Surrogate-model predictions

We ran ML-r2SCAN+rVV10 on P3̄m1 Sb₂Te(0001) on an Imm2 Cu₂SnTe₃(101) substrate and found that its work of separation W_sep is 0.5 J/m².
When R3̄m KNdTe₂(101̄4) on a P4̄m2 Si₃Ge(112) [diamond structure (110)] substrate is calculated with ML-r2SCAN+rVV10, the work of separation W_sep is 0.75 J/m².
We ran ML-r2SCAN+rVV10 on P63/mmc Mg(10-10) on Pm-3n Mo3Ge(111) and found that its work of separation W_sep is 2.63 J/m².
When P6/mmm LaCu₂(0001) on a Pnma Cd₂GeAs₄(100) substrate is calculated with ML-r2SCAN+rVV10 (remark: this method failed a lab check: work of separation), the work of separation W_sep is 1.79 J/m².
When P2₁3 CoSi(110) on a P3₁21 IrGe₄(0001) substrate is calculated with ML-r2SCAN+rVV10, the work of separation W_sep is 2.43 J/m².
We ran ML-r2SCAN+rVV10 on Pm3̄m ScRh₃(111) on a C2/m Nb₆C₅(021) substrate and found that its work of separation W_sep is 3.92 J/m².
We ran ML-r2SCAN+rVV10 on Fm3̄m ErSb(100) on a Fm3̄m TiC(100) substrate and found that its work of separation W_sep is 1.64 J/m².
We ran ML-r2SCAN+rVV10 on Pm-3m YAg(100) on I-42m Cu2CdSnS4(001) (remark: this method failed a lab check: work of separation) and found that its work of separation W_sep is 3.15 J/m².
When P6/mmm ScB₂(101̄1) on a R3̄c LaCuO₃(112̄0) substrate is calculated with ML-r2SCAN+rVV10, the work of separation W_sep is 5.11 J/m².
We ran ML-r2SCAN+rVV10 on I4/mmm Na₂HgO₂(001) on a P6̄m2 GaSe(0001) substrate and found that its work of separation W_sep is 0.27 J/m².
When Fd3̄m YNi₂(110) on a P3̄m1 PdTe₂(0001) substrate is calculated with ML-r2SCAN+rVV10, the work of separation W_sep is 2.51 J/m².
We ran ML-r2SCAN+rVV10 on VSi-ended V₃Si(001) covered by Sr(001) (remark: this method has passed no lab check, and failed one on pairs that react) and found that its work of separation W_sep is 1.95 J/m².
When P6/mmm CoSn(101̄0) on a Fm3̄m Cu(100) substrate is calculated with ML-r2SCAN+rVV10, the work of separation W_sep is 2.95 J/m².
When Im3̄m V(100) on a Pm3̄m ScPt₃(110) substrate is calculated with ML-r2SCAN+rVV10, the work of separation W_sep is 5.36 J/m².
When P2₁3 RhSi(100) on a P4₂/mnm MnF₂(100) substrate is calculated with ML-r2SCAN+rVV10 (remark: this method failed a lab check: work of separation), the work of separation W_sep is 0.63 J/m².
We ran ML-r2SCAN+rVV10 on I4/mmm Gd2BiO2(001) on P213 CoSi(100) and found that its work of separation W_sep is 2.43 J/m².
We ran ML-r2SCAN+rVV10 on P6₃/mmc Ta₂AlC(0001) on a P6₃/mmc Cd(0001) substrate and found that its work of separation W_sep is 3.43 J/m².
We ran ML-r2SCAN+rVV10 on P4/nmm PbBrF(001) on I4/mcm Ba3TiS5(001) and found that its work of separation W_sep is 0.71 J/m².
We ran ML-r2SCAN+rVV10 on P6₃/mmc V₂GaC(0001) on a Pm3̄m PdCu₃(100) substrate and found that its work of separation W_sep is 4.58 J/m².
We ran ML-r2SCAN+rVV10 on zinc blende-type SiC(110) covered by Pt₃Sn(111) (remark: this method failed its lab check) and found that its work of separation W_sep is 3.28 J/m².
When P63/mcm Zr5Ge3(0001) on Fddd RuAl2(001) is calculated with ML-r2SCAN+rVV10 (remark: this method failed a lab check: work of separation), the work of separation W_sep is 2.83 J/m².
We ran ML-r2SCAN+rVV10 on F4̄3m ZnTe(110) on a R3̄ NiTiO₃(0001) substrate and found that its work of separation W_sep is 0.66 J/m².
We ran ML-r2SCAN+rVV10 on P63/mmc Nb4AlC3(0001) on P4/mmm TiAl(110) and found that its work of separation W_sep is 4.16 J/m².
When P4/nmm BiOCl(001) on a P4̄3m Cu₃TaSe₄(100) substrate is calculated with ML-r2SCAN+rVV10, the work of separation W_sep is 0.51 J/m².